Machine-learning estimates, not calculations

{"formula": "wurtzite GaN", "sg": "P63mc", "case": "interstitial gallium beside a chlorine atom occupying a nitrogen site", "xc": "surrogate HSE06", "binding energy when E_F lies at the valence band's top [eV]": -2.38}
{"formula": "α-quartz GeO2", "case": "O vacancy paired with interstitial Li", "xc": "estimated HSE06", "remark": "shallow levels aren't counted", "E(+1/-1) − E_VBM [eV]": 4.75}
{"formula": "zinc-blende GaAs", "case": "complex of nitrogen at an arsenic site and a Cr_i interstitial", "xc": "ML-predicted HSE06", "binding energy with pair and constituents neutral [eV]": 0.44}
{"formula": "B1 MgO", "case": "missing Mg atom beside a vacancy on the Mg site", "xc": "ML-HSE06", "reaction energy gain for v_Mg(-1) + v_Mg(0) → v_Mg–v_Mg(-1) [eV]": 1.45}
{"formula": "hexagonal La2O3", "case": "Nb_La-Sr_La complex", "xc": "ML-HSE06", "remark": "shallow levels aren't counted", "energy of the -1/-2 transition above the valence band top [eV]": 5.05}
{"formula": "sapphire (Al2O3)", "case": "nearest-neighbour configuration of the K-on-Al substitution and Li at an interstitial site", "xc": "ML-estimated HSE06", "remark": "shallow levels aren't counted", "location of ε(+1/0) above the valence band edge [eV]": 1.36}
{"formula": "diamond cubic Si", "sg": "Fd-3m", "case": "As on Si's site next to interstitial vanadium (V, which isn't a vacancy)", "xc": "ML-predicted HSE06 hybrid DFT", "remark": "shallow levels aren't counted", "transition level above valence band (+2/+1) [eV]": 0.54}
{"formula": "quartz (SiO2)", "sg": "P3221", "case": "S_O-Zn_Si complex", "xc": "estimated HSE06", "binding energy (positive if they attract) (S_O(+1) + Zn_Si(+1) → S_O–Zn_Si(+2)) [eV]": 5.92}